Machine-learning estimates, not calculations

| compound | space group | case | theory | result |
|---|---|---|---|---|
| 2H-WS<sub>2</sub> | P6<sub>3</sub>/mmc | Se<sub>S</sub>–O<sub>i</sub> pair | ML-estimated hybrid DFT (HSE06) | E<sub>bind</sub> for Se<sub>S</sub><sup>0</sup> + O<sub>i</sub><sup>0</sup> → (Se<sub>S</sub>-O<sub>i</sub>)<sup>0</sup> (energy released on pairing) 0 eV |
| ZnTe | - | Ge interstitial migration, q=0 | ML-estimated DFT (r2SCAN) | migration barrier 0.56 eV |
| zircon-type HfSiO<sub>4</sub> | - | Zn<sub>Si</sub>–Zr<sub>Hf</sub> pair | ML-estimated hybrid DFT (HSE06) | E<sub>bind</sub> for Zn<sub>Si</sub><sup>2-</sup> + Zr<sub>Hf</sub><sup>0</sup> → (Zn<sub>Si</sub>-Zr<sub>Hf</sub>)<sup>2-</sup> (energy released on pairing) 0.19 eV |
| alpha-Al2O3 | R-3c | C on O's site next to Ta on Al's site | ML-predicted hybrid DFT (HSE06) | E<sub>bind</sub> for C<sub>O</sub><sup>4+</sup> + Ta<sub>Al</sub><sup>2+</sup> → (C<sub>O</sub>-Ta<sub>Al</sub>)<sup>6+</sup> (energy released on pairing) -2.41 eV |